# A fitted model's guesses for possibly hypothetical materials

We ran ML-r²SCAN+D3 on amorphous Ge$_{33}$As$_{13}$Se$_{54}$ (at.%) (remark: a learned potential made the glass) and found that its estimated gap without tail states is 1.54 eV.
When amorphous As$_{18}$Te$_{38}$Se$_{44}$ (at.%) is calculated with ML-HSE06 hybrid DFT (remark: a learned potential made the glass), the estimated gap without tail states is 1.58 eV.
When amorphous SiO$_{2}$–La$_{2}$O$_{3}$–Al$_{2}$O$_{3}$–Y$_{2}$O$_{3}$ (57.1 mol% SiO$_{2}$, 21.4 mol% La$_{2}$O$_{3}$, 12.9 mol% Al$_{2}$O$_{3}$, 8.6 mol% Y$_{2}$O$_{3}$) is calculated with ML-r2SCAN meta-GGA (remark: a learned potential made the glass), the estimated gap with tail states is 4.50 eV.
We ran ML-HSE06 hybrid DFT on amorphous Ni69Si31 oxide (remark: a learned potential made the glass) and found that its estimated gap with tail states is 4.50 eV.
We ran ML-HSE06 hybrid DFT on amorphous La$_{2}$O$_{3}$–Ga$_{2}$O$_{3}$ (63 mol% La$_{2}$O$_{3}$, 37 mol% Ga$_{2}$O$_{3}$) (remark: a learned potential made the glass) and found that its estimated gap with tail states is 4.72 eV.
When amorphous Si73La27 oxynitride with 23% N is calculated with ML-r2SCAN meta-GGA (remark: a learned potential made the glass), the estimated gap with tail states is 3.48 eV.
When amorphous As$_{41}$Sb$_{10}$Te$_{19}$Se$_{30}$ (at.%) is calculated with ML-HSE06 hybrid DFT (remark: a learned potential made the glass), the estimated gap without tail states is 1.69 eV.
When amorphous Ge$_{8}$Si$_{15}$Sb$_{15}$Te$_{62}$ (at.%) is calculated with ML-r²SCAN+D3 (remark: a learned potential made the glass), the estimated gap without tail states is 1.14 eV.
When amorphous Sc$_{0.37}$Al$_{0.28}$Si$_{0.26}$Ta$_{0.09}$O$_{1.13}$N$_{0.4}$ is calculated with ML-HSE06 hybrid DFT (remark: a learned potential made the glass), the estimated gap with tail states is 4.11 eV.
When amorphous SiO$_{2}$–TiO$_{2}$–Al$_{2}$O$_{3}$ (67 mol% SiO$_{2}$, 29.9 mol% TiO$_{2}$, 3.1 mol% Al$_{2}$O$_{3}$) is calculated with ML-r2SCAN meta-GGA (remark: a learned potential made the glass), the estimated gap with tail states is 3.35 eV.
When amorphous Sb39Al35Y26 oxide is calculated with ML-HSE06 hybrid DFT (remark: a learned potential made the glass), the estimated gap with tail states is 4.30 eV.
We ran ML-HSE06 hybrid DFT on amorphous As$_{4}$Sb$_{10}$Te$_{75}$Se$_{11}$ (at.%) (remark: a learned potential made the glass) and found that its estimated gap without tail states is 1.16 eV.
When amorphous Si$_{0.51}$La$_{0.38}$Sc$_{0.11}$O$_{1.05}$N$_{0.47}$ is calculated with ML-r2SCAN meta-GGA (remark: a learned potential made the glass), the estimated gap with tail states is 3.22 eV.
We ran ML-HSE06 hybrid DFT on amorphous Te53Sr33Ta14 oxide (remark: a learned potential made the glass) and found that its estimated gap with tail states is 3.87 eV.
We ran ML-HSE06 hybrid DFT on amorphous Si21Sb15Ge12S52 (remark: a learned potential made the glass) and found that its estimated gap without tail states is 2.36 eV.
When amorphous As$_{17}$Sb$_{15}$S$_{68}$ (at.%) is calculated with ML-HSE06 hybrid DFT (remark: a learned potential made the glass), the estimated gap without tail states is 2.31 eV.
We ran ML-HSE06 hybrid DFT on amorphous SiO$_{2}$–SrO–Sc$_{2}$O$_{3}$–Al$_{2}$O$_{3}$ (54.7 mol% SiO$_{2}$, 33.5 mol% SrO, 6.1 mol% Sc$_{2}$O$_{3}$, 5.6 mol% Al$_{2}$O$_{3}$) (remark: a learned potential made the glass) and found that its estimated gap with tail states is 5.54 eV.
When amorphous Si79Y18Ti3 oxynitride with 38% N is calculated with ML-r2SCAN meta-GGA (remark: a learned potential made the glass), the estimated gap with tail states is 2.69 eV.
We ran ML-HSE06 hybrid DFT on amorphous La53As41Y6 oxide (remark: a learned potential made the glass) and found that its estimated gap with tail states is 5.02 eV.
When amorphous SrO–Sc$_{2}$O$_{3}$–Ga$_{2}$O$_{3}$ (64.9 mol% SrO, 26.4 mol% Sc$_{2}$O$_{3}$, 8.8 mol% Ga$_{2}$O$_{3}$) is calculated with ML-HSE06 hybrid DFT (remark: a learned potential made the glass), the estimated gap with tail states is 4.50 eV.
We ran ML-r²SCAN+D3 on amorphous Ge$_{11}$Sb$_{33}$S$_{56}$ (at.%) (remark: a learned potential made the glass) and found that its estimated gap without tail states is 1.82 eV.
When amorphous As$_{45}$Se$_{55}$ (at.%) is calculated with ML-r²SCAN+D3 (remark: a learned potential made the glass), the estimated gap without tail states is 1.67 eV.
We ran ML-r²SCAN+D3 on amorphous Ge$_{21}$Si$_{7}$As$_{31}$Te$_{34}$Se$_{7}$ (at.%) (remark: a learned potential made the glass) and found that its estimated gap without tail states is 1.14 eV.
When amorphous Ta55Si34Sr11 oxide is calculated with ML-r2SCAN meta-GGA (remark: a learned potential made the glass), the estimated gap with tail states is 3.85 eV.